These calculated values have been blurred a little, so none is exact.

With the approximate r2SCAN functional, the ΔE_seg (bulk Si → interface) for F as an interstitial at the interface of Si0.5Ge0.5 on Si(111) (1.95×10¹⁴ per cm²) (remark: the alloy is an ordered stand-in) works out to -0.1 eV.
Density functional theory with approximate HSE06 puts the Eb for neutral defects (energy released on pairing) for a pair made of Mg incorporated on the Al sublattice and the Al vacancy in theta-aluminium oxide (remark: Mg_Al–v_Al can rearrange into a lower defect) at 0.18 eV.
If you need the minimum computed energy of the pair at 3.73 Å relative to the pair at its shortest separation (total charge +2) for a pair made of Zn incorporated on the Ga sublattice and the N vacancy in wurtzite gallium(III) nitride, approximate r2SCAN gives 0.86 eV.
The value we adopt for the approximate HSE06 ΔE_seg (bulk Ge → interface) of an interfacial Te_Ge or Te_Si defect in the Ge/Si(001) heterostructure (1.69·10¹⁴ at./cm²) is -0.15 eV.
For N on Ge's site next to Si on Ge's site in diamond-cubic Ge (Fd-3m), the approximate HSE06 Eb for neutral defects (energy released on pairing) is 0.7 eV.
Density functional theory with approximate r2SCAN+rVV10 with HSE06 band edges puts the valence-band offset (InSe minus ZrS3) for a bilayer with ZrS3 on top of InSe (remark: this method failed a lab check: barrier for holes) at 0.2 eV.
Note on single-layer BiOBr/WSi2(110): unrelaxed work of separation W_sep with approximate r2SCAN+rVV10 is about 0.17 J m⁻².
[approximate HSE06 + SOC] The valence-band offset (MgS0.875Te0.125 minus MgS0.0625Se0.9375) for the MgS0.875Te0.125–MgS0.0625Se0.9375 heterointerface on a (001) InP substrate is 0.27 eV.
Approximate r2SCAN metastable ε(+1/0) − Ev for a pair made of C incorporated on the N sublattice and Fe incorporated on the Ga sublattice in hexagonal gallium(III) nitride: about 0.40 eV.
